Machine-learning estimates, not calculations

Compound	Symmetry	System	Method	Remark	Result
quartz-type GeO2	-	Fe_i with charge 0	ML-r2SCAN	-	long-range migration barrier 0.37 eV
cubic Sc2O3	-	Sc monovacancy in the first coordination shell of substitutional Mg on the Sc site	ML-predicted HSE06	shallow levels aren't counted	E(-1/-2) − E_VBM 1.99 eV
zinc-blende GaP	-	Si substituting Ga and migrating via a Ga vacancy in the -2 charge state	surrogate r2SCAN	-	diffusion barrier 2.5 eV
diamond cubic Si	Fd-3m	O_Si-Mn_i complex	estimated HSE06	-	binding energy (Fermi level at the conduction band's bottom) 2.14 eV
germanium	-	Bi atom occupying a Ge site next to a Fe interstitial	ML-estimated HSE06	-	neutral complex dissociation energy 0.05 eV
SiGe, ordered as zinc blende (the real alloy is random)	-	F interstitial paired with interstitial Na	ML-HSE06	-	energy lowering upon pairing, F_i(+1) + Na_i(+1) → F_i–Na_i(+2) -0.04 eV
3C-SiC	-	H on C's site next to Mo on C's site	surrogate HSE06	shallow levels aren't counted	location of ε(0/-1) above the valence band edge 2.07 eV
zinc-blende InP	-	substitutional F on the P sublattice paired with Ga at a P site	ML-HSE06	shallow levels aren't counted	+3/+2 charge-state transition energy above the VBM 0.01 eV